- Ta$_{10}$ScZr$_{3}$C$_{13}$N (R3m, no. 160): ML-r2SCAN bulk modulus 304 GPa
- film of Nd$_{2}$O$_{2}$Te(103) on NaBr(100): ML-r2SCAN+rVV10 with HSE06 band edges (remark: 4f levels left out) valence offset (film less substrate) 2.95 eV
- amorphous Al67Ag31Ta2 oxide: ML-r2SCAN+rVV10 (remark: a learned potential made the glass) density 4.55 g/cm³
- Hg$_{8}$Mg$_{7}$HfO$_{16}$ (C2/m, no. 12): ML-r2SCANh static permittivity 9.8